These notes report only estimates from a machine-learned model of what the named methods would give, not calculations or measurements. Some random noise has been added.

This section concerns an overlayer of Ta(110) on In2O3(110) (bixbyite type) with S at 4.1 atoms per nm² at the buried interface (remark: not checked against measurements), whose relaxed adhesion energy (work per area to split the interface, minimized over which surface keeps the impurity) in estimated r2SCAN meta-GGA is 1.23 J m⁻².
The predicted binding energy E$_b$ (positive means attraction) for neutral defects for a defect pair of an interstitial Na atom and a Fe-for-W substitution (Na$_{i}$–Fe$_{W}$) in 2H-tungsten(IV) sulfide (#194), using estimated HSE06 hybrid DFT, is about 1.47 eV.
In estimated r2SCAN meta-GGA, the interface segregation energy associated with a single As atom replacing Ge sitting between the Hf5Si3 film and the Ge(111) surface (remark: an idealized interface) is -1.42 eV.
This section concerns the (Mnᵢ–Hf(Ga)) defect complex in beta-Ga₂O₃ (C2/m), whose Eb for neutral pair from neutral constituents (energy released on pairing) in estimated HSE06 hybrid DFT is about -0.1 eV.
Question: For the platinum–ruthenium complex (Pt<sub>Cd</sub>–Ru<sub>i</sub>) in cubic cadmium telluride, what is the binding energy of the complex for neutral defects (positive if bound) in estimated HSE06 hybrid DFT? Answer: 1.36 eV.
With the estimated r2SCAN meta-GGA functional, the solute segregation energy (energy with the dopant at its preferred interface site less that with it in the semiconductor) for SrSi on SiGe(110) with the Pt_i defect at the interface (remark: an idealized interface) works out to -3.04 eV.
Q: What is the estimated r2SCAN meta-GGA interfacial dopant segregation energy for a single Ru interstitial sitting between the Zn film and the Si(111) surface (remark: an idealized interface)? A: about -1.9 eV.
